Estimates, from a fitted model

# ML-estimated band gap energy [electron volts]; ML-estimated shear modulus μ [GPa]
Zn₂GeS₄ | 3.12 26.6
hexagonal WS₁.₇₅Se₀.₂₅ (P6₃/mmc, No. 194) | 1.97 43.6
Sr2SmTaO6 | 4.44 71
K₂WI₆ | 1.11 5.7
La₂Cd₂O₅ | 3.32 42.1
orthorhombic VBiCu₂O₆ (Cmc2₁, No. 36) | 1.90 31.7
Tb₁.₈Dy₀.₂O₂Se | 3.26 61
GaO3H3 | 5.75 38.0
Zn0.12Mg0.88MoO4 | 4.56 33.1
Rb₂HgSn₃S₈ | 2.39 11.6
NaInSi₂Se₆ | 2.34 13.7
SrCdS₂ | 2.82 27.7
AsGaS₉Yb₄ | 1.82 28.5
cubic Sr₀.₇Ca₀.₃Te₀.₅Se₀.₃₅S₀.₁₅ (Fm3̄m, No. 225) | 3.33 27.2
YCa₂VO₆ | 3.00 53
La₁.₂Ti₀.₈O₂.₂₈N₀.₆₆ | 2.53 84
Sc2MnCo0.1Ni0.9O6 (P21/c) | 1.64 85
GdAlSnO4 | 3.43 55
PdO₁.₈S₀.₂ | 1.52 31.5
BiSe₂ | 0.72 14.8
NaIn₂MnSe₄ | 1.70 18.5
CsPd₂Br₅ | 1.69 6.4
NaLiYb₂F₇.₇₆Cl₀.₂₄ | 5.32 36.3
Tl₂S₃ | 1.67 10.0